In place of calculations or measurements, all entries below give a machine-learned model's estimate of what the named method would yield. Some random noise has been added.

This section concerns a complex of F at an interstitial site and Fe at an interstitial site in silicon-I, whose E_b (positive if bound) for neutral pair from neutral constituents in surrogate HSE06 is 0.67 eV.
Surrogate HSE06 predicts the E_bind (neutral defects, isolated defects minus complex) for the Ru-Re pair (Ru_Si–Re_Si) in diamond cubic elemental silicon to be about 1.0 eV.
Surrogate HSE06 puts the binding energy (positive if they attract) (between neutral defects) for Ta in an interstitial position next to substitutional vanadium on the Si site in zinc-blende GeSi (ordered alloy) at 1.79 eV.
If surrogate HSE06 is used for a complex of C on the Zn site and Mo on the Zn site in zinc blende ZnS, the resulting complex binding energy (> 0 is attractive) for neutral defects is 1.3 eV.
Surrogate r2SCAN segregation energy (minimum dopant energy over interface sites minus its energy within the semiconductor) for the W_i defect at the plane of contact between chromium and germanium(100) (remark: an idealized interface): -3.60 eV.
The surrogate HSE06 functional places the binding energy (positive if they attract) (between neutral defects) for the Bi_Sr–Cr_Sr complex in antiferrodistortive TiSrO₃ at 0.7 eV.
The surrogate HSE06 functional places the binding energy of the complex (neutral defects, positive means attraction) for In on Ge's site next to N on Si's site in zinc-blende SiGe (F-43m, an ordered alloy) at 2.4 eV.
Here the trap binding energy (last interstitial only, all species neutral, positive if trapped) for one molybdenum atom in an interstitial position attached to a cluster of two Bi substituted next to a vacancy in α-Ge is given by surrogate HSE06 as 1.5 eV.
The interface segregation energy (lowest-energy interface site minus semiconductor bulk site) for antimony occupying one Ge site at the erbium monosilicide/germanium(110) interface (remark: an idealized interface), according to surrogate r2SCAN, is -1.5 eV.
Going by surrogate r2SCAN, the bulk-to-interface transfer energy (dopant energy at the best interface site minus that in the semiconductor) for aluminum substituting for Si at the plane of contact between PtGa2 and silicon(111) (remark: an idealized interface) should be about -1.82 eV.
Method: surrogate r2SCAN+rVV10; property: interfacial work of separation; structure: a layer of tungsten(110) on a substrate of polar orthorhombic hafnia-type hafnium oxide (110) with 6.8e14 atoms/cm² of oxygen sandwiched between them (remark: this method failed a lab check: a work of adhesion's change between two substrates); value: 1.7 J/m^2.
Within the surrogate r2SCAN approximation, the interfacial work of separation for iridium(111) deposited over 10.3 atoms/nm² of aluminum on ruthenium dioxide (101) (remark: not checked against measurements) takes the value 3.6 J/m^2.
Surrogate r2SCAN puts the interfacial work of separation for strontium(111) in contact with TaN-terminated ditantalum nitride (-12-11) across an interface containing 4.9e14 boron atoms per square centimetre (remark: not checked against measurements) at 2.2 J/m^2.
If you need the segregation energy (negative when the best interface site is more stable than a site inside the semiconductor) for arsenic substituting for Si at the silicon(110) face beneath a layer of nickel monophosphide (relaxed from COD 1537574) (remark: an idealized interface), surrogate r2SCAN gives about -0.8 eV.
Surrogate r2SCAN+rVV10 puts the interfacial work of separation (both surfaces relaxed, impurity retained by the one that binds it more strongly) for zinc oxide (10-10) coated with antimony(0001), with 1.1e15 sulfur atoms per square centimetre at the boundary (remark: this method failed a lab check: a work of adhesion's change between two substrates) at 0.7 J/m^2.
